Estimates, from a fitted model

For each compound: ML-estimated bulk modulus K [GPa]; ML-estimated thermal conductivity κ [W m⁻¹ K⁻¹]; ML-estimated shear modulus [GPa]
Ce₀.₆₅Sm₀.₃₅O₁.₈ = 170 4.97 74
PdInPr = 80 9.9 27.4
cubic MgH (Fm3̄m, no. 225) = 44 76 26.7
rhombohedral TaMgF₆ (R3̄, no. 148) = 20 2.69 23.9
Ca₅P₄ = 55 2.51 31.2
ScCsSiO₄ = 72 2.31 41.9
Zn₂CdRbF₇ = 66 1.97 27.8
TeBiF = 36 1.08 13.3